monolayer BiOBr on TiC(100); ML-r2SCAN+rVV10; unrelaxed work of separation: 0.33 J/m²
monolayer MoSSe (S side down) on Ni(110); ML-r2SCAN+rVV10; unrelaxed work of separation: 1.75 J/m²
Al2BeSiAs4 (Pc), Mn dopant on a Si site, under the most favorable growth conditions for the defect; ML-r2SCAN+rVV10 with HSE06 band edges (remark: further charges may be stable); formation energy with Fermi level in mid gap: 0.81 eV
orthorhombic Si2CN4(100) on cubic InP(111)A, fit 3; ML-r2SCAN+rVV10 with HSE06 band edges; valence offset (film less substrate): -1.58 eV
AuRh2Si4 (R-3m); ML-r2SCAN; plasma frequency: 6.14 eV
zinc-blende ZnTe(110) on orthorhombic Rb2PtS2(011); ML-r2SCAN+rVV10 with HSE06 band edges; valence offset (film less substrate): -0.87 eV
La2Dy6Sn2OsO17 (Amm2); ML-r2SCAN+rVV10; electron effective mass: 1.17 m_e
La8Ge5Te (I-4); ML-r2SCAN+rVV10; plasma frequency: 1.39 eV
crystalline IrTaN2/a-Al2O3 interface, interfacial oxygen 4.5 nm⁻²; ML-r2SCAN (remark: a learned potential made the glass); unrelaxed work of separation: 3.56 J/m²
orthorhombic TlI(001) on orthorhombic FeSe2(010); ML-r2SCAN+rVV10 with HSE06 band edges; valence offset (film less substrate): -0.88 eV
AlCr4B6 MAB phase, neutral Cr vacancy, in the chromium-rich limit; ML-r2SCAN; formation energy: 2.08 eV
K3Ca2PaTe6 (C2/m); ML-r2SCAN+rVV10; electron effective mass: 21.1 m_e
SrZr0.5Ti0.5O3/KNbO3 on LaInO3(001); an ML model of a dielectric-dependent hybrid + SOC (remark: this method failed a lab check); electron barrier from the first layer into the second: -1.40 eV
a-Se86Si14; ML-r2SCAN with HSE06's shift (remark: a learned potential made the glass; this method failed a lab check); predicted Tauc gap: 1.63 eV
MgZnSi2P4 (I-4), neutral Mg vacancy, Mg-rich; ML-r2SCAN; formation energy: 4.31 eV
amorphous MgO-doped ZnO (13 mol% MgO); ML-r2SCAN (remark: a learned potential made the glass); static dielectric constant: 11.5